Predictions of a model fitted to DFT for materials that may not exist (not simulated directly)

With ML-r2SCAN+rVV10, we obtain for amorphous Ti0.87Hf0.13O2 (remark: a learned potential made the glass) an E_form of -3.36 eV/atom.
With ML-r2SCAN, we obtain for the (013) surface plane of orthorhombic GaMnHf in Amm2 a workfunction of 4.04 eV.